These calculated values have been blurred a little, so none is exact

When the Ga_Mg-N_O complex in MgO (Fm-3m) is calculated with approximate HSE06, the binding energy (positive if they attract) (Ga_Mg(+1) + N_O(0) → Ga_Mg–N_O(+1)) is 0.76 eV.

When P on N's site next to interstitial Ga in wurtzite GaN (P63mc) is calculated with approximate HSE06, the Fermi-level-dependent binding energy at the valence band's top is 0.78 eV.

When a vacant O site beside substitutional W on the Hf sublattice in monoclinic HfO2 (P21/c) is calculated with approximate HSE06, the neutral binding energy is 0.69 eV.

We ran approximate HSE06 on the first-neighbour pair formed by Be occupying one B site and Be on the B sublattice in cubic BN (remark: a level of Be_B–Be_B(0) may be missing) and found that its binding energy at E_F = the valence band's top is 1 eV.

When a nearest-neighbor pair of a H_i interstitial and a Nb_Zr substitution in monoclinic ZrO2 is calculated with approximate HSE06, the binding energy at E_F = the host's own trapped hole's level is -0.04 eV.

We ran approximate HSE06 on one Ge atom in place of a host Al atom as a nearest neighbour of a single Ti atom replacing Al in α-Al2O3 and found that its defect-pair binding energy for Ge_Al(+1) + Ti_Al(+1) → Ge_Al–Ti_Al(+2) is -0.7 eV.

We ran approximate HSE06 on a complex of a S atom occupying an O site and substitutional Ti on the Ga sublattice in β-Ga2O3 and found that its fixed-charge binding energy for S_O(+2) + Ti_Ga(+1) → S_O–Ti_Ga(+3) is -0.59 eV.

When Si at a site normally held by La and Hf occupying one La site side by side in hexagonal La2O3 is calculated with approximate HSE06 (remark: the host may rearrange around Hf_La–Si_La(+5)), the complex binding energy with E_F at the host's own trapped hole's level is 0.99 eV.

When La on Hf's site next to N on O's site in HfSiO4 (I41/amd) is calculated with approximate HSE06 (remark: the host may rearrange around La_Hf–N_O(+3)), the binding energy of the +3 complex is 1.3 eV.

When hafnium on the silicon site paired with an extra, interstitial lithium atom in alpha-quartz SiO2 (P3221) is calculated with approximate HSE06, the energy lowering upon pairing, Hf_Si(0) + Li_i(+1) → Hf_Si–Li_i(+1) is -0.34 eV.

We ran approximate HSE06 on the As_Si-Ge_Si pair in 4H-SiC and found that its binding energy (positive if they attract) (between neutral defects) is 0.28 eV.

When a nearest-neighbor pair of interstitial H and Ti in place of one Hf atom in Hf0.5Zr0.5O2 in hafnia's polar orthorhombic form, with Hf and Zr in alternate (001) planes is calculated with approximate HSE06, the complex binding energy, Ti_Hf(-1) + H_i(-1) → Ti_Hf–H_i(-2) is -0.13 eV.

We ran approximate HSE06 on C at an As site paired with C at an As site in zinc-blende AlAs (F-43m) and found that its neutral complex dissociation energy is -0.8 eV.

We ran approximate HSE06 on B on Si's site next to S on Si's site in silicon and found that its binding energy of the neutral pair is 0.9 eV.

We ran approximate HSE06 on the nearest-neighbour pair of a vacancy on the Y sublattice and the O monovacancy in bixbyite Y2O3 and found that its binding energy (positive if they attract) (between neutral defects) is 5.9 eV.

We ran approximate HSE06 on the 1NN complex of La on the Zr sublattice with La occupying one Zr site in zircon, ZrSiO4 and found that its binding energy evaluated at the valence band's top is 0.18 eV.

We ran approximate HSE06 on Ag on Zn's site next to interstitial Li in wurtzite ZnO and found that its binding energy of the +1 complex is 0.63 eV.

When Ge on Si's site next to Si on N's site in β-Si3N4 is calculated with approximate HSE06 (remark: Ge_Si–Si_N(+1) can rearrange into a lower defect; the host may rearrange around Ge_Si–Si_N(+1); Ge_Si–Si_N can rearrange into a lower defect), the defect-pair binding energy for Ge_Si(0) + Si_N(+1) → Ge_Si–Si_N(+1) is 0.4 eV.

When La in place of one Ca atom paired with La substituting for Ca in CaF2 (Fm-3m) is calculated with approximate HSE06 (remark: the host may rearrange around La_Ca–La_Ca(-2); the host may rearrange around La_Ca(-1)), the association energy for La_Ca(-1) + La_Ca(-1) → La_Ca–La_Ca(-2) is 0.58 eV.

We ran approximate HSE06 on a complex of substitutional Ca on the La sublattice and a La vacancy in rhombohedral LaAlO3 (remark: the host may rearrange around Ca_La–v_La(+1); a lower state of Ca_La–v_La(+1) may be missing) and found that its pair binding energy (Ca_La(0) + v_La(+1) → Ca_La–v_La(+1)) is 1.61 eV.

When a nearest-neighbor pair of a vacancy on the S site and substitutional Cl on the S sublattice in zinc-blende ZnS is calculated with approximate HSE06 (remark: the host may rearrange around Cl_S–v_S(-1)), the binding energy of the -1 complex is 1.34 eV.

When the Zn_Sn-H_i complex in rutile SnO2 is calculated with approximate HSE06, the binding energy for Zn_Sn(-2) + H_i(+1) → Zn_Sn–H_i(-1) is 1.61 eV.

We ran approximate HSE06 on Al on Ga's site next to interstitial F in InGaZnO4 (P2/m) (an ordered alloy) (remark: Al_Ga–F_i can rearrange into a lower defect; F_i can rearrange into a lower defect) and found that its defect-pair binding energy for Al_Ga(0) + F_i(-1) → Al_Ga–F_i(-1) is 0.2 eV.

We ran approximate HSE06 on the Cu_Ga-Ga_As pair in zinc-blende GaAs (F-43m) (remark: Cu_Ga–Ga_As can rearrange into a lower defect) and found that its binding energy of the -1 complex is 1.3 eV.